Surrogate-model predictions

## ferroelectric orthorhombic hafnium dioxide, Na–C complex (Na_i–C_O)
ML-estimated HSE results
binding energy Eb for (C_O–Na_i)^7+ formed from C_O^6+ + Na_i^1+ (> 0 is attractive): -1.07 eV

## 3C-silicon carbide, diffusion of interstitial He, q = +2
ML-estimated r²SCAN results
migration barrier: 1.93 eV